Estimated by a model fitted to DFT

{"compound": "bcc Nb", "space_group": "Im-3m", "system": "diffusion of the Cr_Nb-V_Nb complex", "method": "estimated DFT-r2SCAN", "migration barrier [eV]": 1.02}
{"compound": "diamond cubic Si", "space_group": "Fd-3m", "system": "Ag on Si's site next to a vacancy of Si", "method": "estimated DFT-HSE06", "pairing energy (> 0 is attractive) for Ag_Si^0 + V_Si^- → (Ag_Si–V_Si)^- [eV]": 3.33}
{"compound": "2H-MoS2", "space_group": "P63/mmc", "system": "La on Mo's site next to a vacancy of Mo", "method": "surrogate DFT-HSE06", "remark": "shallow levels aren't counted", "(-/2-) charge transition level above the VBM [eV]": 0.81}
{"compound": "zinc-blende Si0.5Ge0.5", "system": "bismuth-lithium pair (Bi_Ge–Li_i), chemically ordered alloy", "method": "ML-DFT-HSE06", "remark": "shallow levels aren't counted", "(2+/0) charge transition level above the VBM [eV]": 0.88}